Wherever a method is named below, the value is a machine-learned estimate of what it would give, not a calculation or measurement. Some random noise has been added.

What does ML-estimated r2SCAN+rVV10 give for the relaxed work of separation (cost per unit area of detaching the film, with the impurity on the more favourable face) of the Mg(0001)/Mo2C(111) (ζ-Fe2N structure) junction incorporating 8.2 atoms/nm² of O (remark: this method has passed no lab check, and failed one on pairs that react)? about 2.05 J/m².
Using ML-estimated r2SCAN+rVV10, we find that the separation energy per unit area (after relaxation, impurity kept on the side that minimizes the energy) for Al(111) deposited over B at a coverage of 1/3 ML on Ti-ended aluminium diboride-type TiB2(0001) (remark: this method has passed no lab check, and failed one on pairs that react) is about 3.49 J/m².
According to ML-estimated r2SCAN+rVV10, the relaxed separation work for Rh(001) in contact with baddeleyite-type HfO2(-111) across an interface containing a sheet density of 5.7e14 O atoms per cm² (remark: this method failed a lab check: a work of adhesion's change between two substrates) equals 1.6 J/m².
For Cu(001)/rhombohedral oxyfluoride-type YOF(0001) with a sheet density of 9.4e14 P atoms per cm² between film and substrate (remark: not checked against measurements), ML-estimated r2SCAN gives the interfacial work of separation (both surfaces relaxed, impurity retained by the one that binds it more strongly) as 0.06 J/m2.
ML-estimated r2SCAN puts the relaxed separation energy per unit area for Ir(001)/wurtzite-type ZnO(10-10) with Cl at 8.0 atoms per nm² between film and substrate (remark: not checked against measurements) at 0.4 J/m2.
As for the Tl(0001)/scheelite-type BaWO4(001) interface after the addition of 10.3 H atoms per square nanometre (remark: this method failed a lab check: a work of adhesion's change between two substrates), the relaxed separation energy per unit area with ML-estimated r2SCAN+rVV10 comes out at about 0.5 J/m².
At the ML-estimated r2SCAN+rVV10 level, the separation energy per unit area (after relaxation, impurity kept on the side that minimizes the energy) for the Bi(0001)/corundum-type Al2O3(0001) interface after the addition of F at a dose of 1.2e15 cm^-2 (remark: this method failed a lab check: a work of adhesion's change between two substrates) is 1.4 J/m².
For the Pt(111)/fluorite-type CaF2(111) interface after the addition of H at an areal density of 11.2 nm^-2 (remark: this method failed a lab check: a work of adhesion's change between two substrates), the ML-estimated r2SCAN+rVV10 relaxed separation work (lower of the values for leaving the impurity on the film or on the substrate) is about 0.4 J/m2.
In ML-estimated r2SCAN, the relaxed film-substrate work of separation associated with a film of Co(0001) on SiO2(0001) (quartz structure) with 11.3 S atoms per square nanometre at the interface (remark: not checked against measurements) is 0.07 J/m².
Applied to Pb(001) on ζ-Fe2N-type Mo2C(101) with 1.0e15 N atoms per square centimetre trapped beneath the film (remark: this method has passed no lab check, and failed one on pairs that react), ML-estimated r2SCAN+rVV10 gives the relaxed separation energy per unit area as about 0.5 J/m².
